Q: What does ML-DFT (r2SCAN) give for hexagonal Ta$_5$V$_5$Si$_6$ (P6$_3$/mcm, #193)?
A: The electronic DOS g(E$_F$) is 0.64 per eV per atom.

Task: estimate the ML-r2SCAN+rVV10 result for MnIn2I2Br2 (C2/m).
Answer: VB1–VB2 splitting 0.247 eV

Q: What does ML-r2SCAN+rVV10 give for triclinic Fr$_3$Cs$_2$TlCl$_9$ (P1, #1)?
A: The energy separation to the next conduction band is 3.52 eV.

Q: What does ML-r2SCAN+rVV10 give for triclinic C$_{12}$H$_{16}$Br$_4$N$_2$O$_6$Pd (P$\bar{1}$, #2)?
A: The stiffness coefficient c$_{12}$ is 11 GPa.

Q: What does ML-r2SCAN+rVV10 give for monoclinic Hg$_2$RuO$_4$ (C2/c, #15)?
A: The VB1–VB2 splitting is 0.119 eV.

Task: estimate the ML-DFT (r2SCAN) result for monoclinic Ge$_5$Se (Cm, #8).
Answer: electronic DOS g(E$_F$) 0.0273 per eV per atom

Task: estimate the ML-DFT (r2SCAN) result for orthorhombic ZrCoGe (P2$_1$2$_1$2$_1$, #19).
Answer: mean phonon frequency 183 cm⁻¹

Q: What does ML-DFT (r2SCAN) give for monoclinic Hf$_2$ZrCo$_2$Au$_2$Sn$_4$ (Pm, #6)?
A: The net magnetization is 0.000 μB per atom.

Task: estimate the ML-DFT (r2SCAN) result for Ag2In2Sb (P4/mbm).
Answer: stiffness coefficient c$_{44}$ 10.7 GPa

Q: What does ML-DFT (r2SCAN) give for tetragonal Cr$_3$Pt$_2$N$_2$ (P4/nmm, #129)?
A: The spin-orbit-corrected cohesive energy E$_{coh}$ is 4.85 eV atom⁻¹.

Q: What does ML-DFT (r2SCAN) give for cubic K$_6$Mg$_2$(CO$_3$)$_4$(SeO$_4$) (Fd$\bar{3}$, #203) (300 K)?
A: The constant-volume volumetric heat capacity ρc_v is 2.03 MJ/(m³ K).

Task: estimate the ML-DFT (r2SCAN) result for orthorhombic Si$_5$Zn (Cmmm, #65).
Answer: optical reflectivity R at 550 nm 44.6 %

Q: What does ML-r2SCAN+rVV10 give for K3Rb3Ca2Lu3USe12 (C2/m) (at 300 K)?
A: The phonon frequency below which 90% of the heat is carried is 90 cm⁻¹.

Q: What does ML-DFT (r2SCAN) give for Ca16Zn12IrRu3 (P4/mmm)?
A: The absorption cross section per particle volume (C$_{abs}$/V) for a small sphere immersed in water, 700 to 1350 nm is 5.73 μm²/μm³.

Q: What does ML-r2SCAN+U and HSE06 give for Y3PO6 (R-3)?
A: The birefringence Δn is 0.021.

Q: What does ML-DFT (r2SCAN) give for Ca2SrSc2O6 (I4/mmm)?
A: The mean phonon frequency is 309 cm⁻¹.